Machine-learning estimates, not calculations

Crystal; Space group; Case; Method; Remark; Result
baddeleyite-type HfO2; -; 1NN complex of substitutional Ba on the Hf site with substitutional Sr on the Hf site; estimated HSE06; shallow levels aren't counted; transition level below conduction band (-2/-4) 3.42 eV
4H-SiC; P63mc; Be on C's site next to Ge on Si's site; ML-estimated HSE06; shallow levels aren't counted; transition level above valence band (-1/-2) 1.66 eV